# Neural-network predictions for known or invented materials (not calculations)

[ML-r²SCAN, quasi-harmonic to first order] Ti₂Al₂CuRh₂Au (Amm2): direction-averaged linear expansion coefficient α_L(300 K) computed with the r2SCAN functional = 10.2 ppm/K
[ML-r2SCAN meta-GGA] AlGaAs₂(001) with a WRh₃ overlayer: interface energy = 0.66 J m⁻²
[ML-r²SCAN+rVV10 with HSE06 band edges] monolayer SnSe on Cu3Au(111) (remark: this method failed a lab check): Schottky barrier height for electrons = 0.81 eV
[ML-r²SCAN+rVV10 with HSE06 band edges] Bi(0001) on B2O3(01−11) (trigonal boria structure): Schottky barrier height for electrons = 2.92 eV
[ML-r2SCAN meta-GGA] YGa₃ (I4/mmm), Ga/Y site exchange, charge: 0: E_f (close antisite pair) = 2.41 eV
[ML-r²SCAN+rVV10] LiBrO₄ (I4̄): isotropic average of the lattice thermal conductivity tensor at 300 K without isotopic disorder (phonon Boltzmann equation, r2SCAN meta-GGA) = 1.98 W m-1 K-1
[ML-r²SCAN+U+rVV10 and HSE06] CuCr₂F₁₂ (P1̄): optical dielectric constant = 3.14
[ML-r2SCAN meta-GGA] Be₃MnTe₄ (I4̄2m): ΔH_f = -0.48 eV/atom
[ML-r2SCAN meta-GGA] TiGe₃O₈ (Cmmm): predicted band gap = 2.24 eV
[ML-HSE06 hybrid DFT] Ca₂La₃TaNiW₂N₈ (Pmmm): predicted band gap = 0.00 eV
[ML-r²SCAN with HSE06 band edges] GaN(101̄0) with a V₃Ge overlayer (remark: this method failed a lab check): Schottky barrier height for electrons = 0.77 eV
[ML-r2SCAN meta-GGA] BiZnIn₂O₆ (R3) (remark: without LO-TO splitting): highest-frequency Γ mode without LO–TO splitting = 563 cm-1